Surrogate-model predictions

formula	case	theory	result
low quartz (silica)	substitutional Fe on the Si site neighboring vanadium at an interstitial site	ML-predicted DFT-HSE06	Eb (positive means attraction) for neutral defects 5.07 eV
quartz-type GeO2	complex of substitutional aluminum on the germanium sublattice and a fluorine interstitial	surrogate HSE06	association energy for Al_Ge(0) + F_i(+1) → Al_Ge–F_i(+1) 0.9 eV